# Properties predicted by machine learning for known or invented materials

* Al4Au3Ba6Ga3Zn2 (space group P6/mmm): ML-r²SCAN atomisation energy per atom 3.18 eV atom⁻¹
* Al2Ga5 (space group C2/c): ML-r²SCAN atomisation energy per atom 2.92 eV atom⁻¹
* Zr8Co2CuN8 (space group P4/nmm): ML-r²SCAN atomisation energy per atom 6.68 eV atom⁻¹
* Mg14MnSb (space group P-6m2): ML-r²SCAN atomisation energy per atom 1.86 eV atom⁻¹
* Ag2RhYb8 (space group C2/m): ML-r²SCAN atomisation energy per atom 2.88 eV atom⁻¹
* AlCoSr (space group P63/mmc): ML-r²SCAN atomisation energy per atom 3.34 eV atom⁻¹
* Sb3Sc12Zn (space group R3m): ML-r²SCAN atomisation energy per atom 4.08 eV atom⁻¹
* La3Co2 (space group R-3c): ML-r²SCAN atomisation energy per atom 4.09 eV atom⁻¹
* Au9Co4O6Se6Ta9 (space group P-62m): ML-r²SCAN atomisation energy per atom 5.53 eV atom⁻¹
* GePtSc (space group P63/mmc): ML-r²SCAN atomisation energy per atom 5.64 eV atom⁻¹
* Hf9Tc16W8Zn4Zr3 (space group Pmc21): ML-r²SCAN atomisation energy per atom 6.49 eV atom⁻¹
* AlGaNi (space group Pnma): ML-r²SCAN atomisation energy per atom 4.10 eV atom⁻¹